| formula | symmetry | system | theory | result |
|---|---|---|---|---|
| tetragonal CuAl$_{3}$Bi$_{2}$Se$_{2}$ | #115 | at 300 K | ML-DFT-r2SCAN | median lifetime (heat carriers) 41.4 ps |
| triclinic Sn$_{4}$CoO$_{8}$ | #2 | - | ML-r2SCAN+U shifted to the HSE06 gap | onset of direct absorption at 1 per μm 2.26 eV |
| RhWB2 | Amm2 | - | ML-DFT-r2SCAN | highest plasma frequency 6.21 eV |
| tetragonal RhHf$_{3}$S$_{6}$ | #141 | - | ML-DFT-r2SCAN | reflectance (633 nm) 29.7 % |
| monoclinic ZrNb$_{3}$B$_{2}$ | #12 | - | ML-DFT-r2SCAN | elastic constant (C13) 128 GPa |
| triclinic Zn$_{3}$Ta$_{4}$(PO$_{4}$)$_{6}$ | #2 | - | ML-r2SCAN+U and HSE06 | total infrared intensity 36888 km/mol |
| AuLa2Ta3O12 | Cmmm | - | ML-DFT-r2SCAN | volume 13.9 Å³ per atom |
| tetragonal Mg$_{2}$LiGe | #123 | - | ML-DFT-r2SCAN | volume 18.1 Å³ per atom |